Task: estimate the ML-r2SCAN result for NaAg4Zn2 [I4/mmm].
Answer: bulk modulus K 73 GPa

Task: estimate the ML-HSE06 result for the Li_Mg defect in TaMg₂N₃ [Cmc2₁, #36] (remark: further charges may be stable).
Answer: acceptor ionization energy (0/1−) 0.62 eV